These calculated values have been blurred a little, so none is exact.

The E_mig for 3D diffusion obtained with approximate DFT-r2SCAN for In migration by the interstitial mechanism in MgO (Fm-3m, rock-salt, charge +3) (remark: In r2SCAN a form with the displaced host atom further from the guest, or the host further rearranged, lies up to 0.9 eV below the lowest compact form) is 2.20 eV.
The entry for gold interstitial migration in orthorhombic disilicon dinitride oxide (singly negative) records the approximate DFT-HSE06 E_mig along [0 0 1] as about 0.6 eV.
Modelling iron interstitial migration in rutile tin(IV) oxide (triply positive, unpaired electrons: 5) with approximate DFT-HSE06, one finds that the E_mig along [0 0 1] is 0.28 eV.
Approximate DFT-r2SCAN predicts the migration energy for two-dimensional diffusion in the (0 0 1) plane for La migration by the interstitial mechanism in TiO2 (I41/amd, anatase, charge +3) to be 1.4 eV.
For a system consisting of diffusion of silicon-site germanium via silicon vacancies in 4H-carborundum (net charge 0, unpaired electrons: 2), the approximate DFT-r2SCAN migration energy along at least the [2 1 0] direction is about 5.07 eV.
In the case of boron interstitial migration in bulk 2H-tungsten(IV) sulfide (singly negative), the migration energy for two-dimensional diffusion in the (0 0 1) plane from approximate DFT-r2SCAN is about 1.63 eV.
Based on approximate DFT-r2SCAN, the E_mig for 3D diffusion for diffusion of gallium-site scandium via gallium vacancies in zinc-blende gallium monoarsenide (triply negative) is estimated at 2.06 eV.
